Surrogate-model predictions

With surrogate HSE06, we obtain for a nearest-neighbor pair of an oxygen atom at an interstitial site and interstitial fluorine in baddeleyite (ZrO2) a stabilization energy of the pair in F_i(-1) + O_i(0) → F_i–O_i(-1) of 0.32 eV.

Calculations on a Be interstitial beside Ba at a B site in cubic BN with surrogate HSE06 yield a complex binding energy with E_F at the conduction band's bottom of 1.1 eV.